According to ML-DFT (r2SCAN), amorphous 52.7In2O3-33.6GeO2-13.7SiO2 (mol%) (remark: a learned potential made the glass) has an ε_s of 13.3. According to ML-r2SCAN+rVV10, the (110) surface of ZnSnSb2 (I-42d) has a VBM depth below vacuum of 4.72 eV. According to ML-r2SCAN+rVV10, CuAlSe2(110) [I-42d] on top of CaZn2P2(10-11) [P-3m1] (remark: this method failed a lab check) has a work of separation per unit area of 0.56 J/m2. At the ML-r2SCAN with HSE06 band edges level, the ScRh3/Ge(110) interface (remark: this method failed a lab check) shows a φ_Bn of 0.56 eV. At the ML-r2SCAN+rVV10 level, amorphous 56.2MgO-35.7SiO2-4.3Al2O3-3.8B2O3 (mol%) (remark: a learned potential made the glass) shows an E_form of -2.98 eV per atom. According to ML-DFT (r2SCAN), Ni5Al3Ge2 (Cmcm) has a bulk modulus B of 163 GPa. According to ML-r2SCAN+rVV10, Ca1 N3 Sr7 (P3m1, No. 156) has a bulk modulus B of 24.0 GPa. At the ML-HSE06 with spin–orbit coupling level, the SiSn (Sn fraction 0.0625)/SiGe (Ge fraction 0.5) heterojunction, pseudomorphic on Ge(110) (remark: this method failed a lab check) shows a valence band discontinuity ΔE_v (positive if higher in Si0.9375Sn0.0625) of -0.16 eV. At the ML-DFT (r2SCAN) level, Al2 Co2 Sn6 Tc1 (I-42m, No. 121) shows a predicted E_gap of 0.00 eV. According to ML-r2SCAN and r2SCAN+rVV10, Ba2 La2 O2 S3 (C2/m, No. 12) has a static relative permittivity of 14.6. At the ML-DFT (r2SCAN) level, a (0001) slab of Ca2 Cu1 Fe4 Zn1 (R-3m, No. 166) shows a workfunction of 2.67 eV. At the ML-DFT (r2SCAN) level, Ge1 La3 S2 (Immm, No. 71) shows a resistivity ρ at 300 K of 25.6 uOhm cm. At the ML-r2SCAN+rVV10 with HSE06 band edges level, MoSSe monolayer (Se side down) supported on Ru(11-20) (remark: this method failed a lab check) shows a φ_Bn of 1.02 eV. According to ML-DFT (r2SCAN), Pb3Mo on amorphous HfSiO4 (remark: a learned potential made the glass; this method failed a lab check) has an effective work function of 4.23 eV. At the ML-r2SCAN with HSE06 band edges level, the LaGa2/AlGaN2(10-10) interface (remark: this method failed a lab check) shows a φ_Bn of 1.80 eV. At the ML-r2SCAN+rVV10 level, Rh(111) on MoN(0001) (remark: this method failed a lab check) shows an interface separation energy of 3.51 J/m2.